Machine-learning estimates, not calculations

Fe3Si(110) grown on PbZrO3(001) | ML-r2SCAN+rVV10 (remark: this method failed a lab check: work of separation) | work of separation: 1.8 J m-2
PtSn(10-10) grown on VTc(111) | ML-r2SCAN+rVV10 | work of separation: 3.1 J m-2